A fitted model's guesses for known or invented materials (not first-principles results):

- Al0.8Sc0.2O1.29N0.14/1L MoS2 insulator-semiconductor interface: ML-r2SCAN with hybrid band edges (remark: a learned potential made the glass; this method failed a lab check) electron barrier 2.36 eV
- amorphous Y0.8Ca0.2O1.4 on monolayer WSe2: ML-r2SCAN with hybrid band edges (remark: a learned potential made the glass; this method failed a lab check) electron barrier 2.72 eV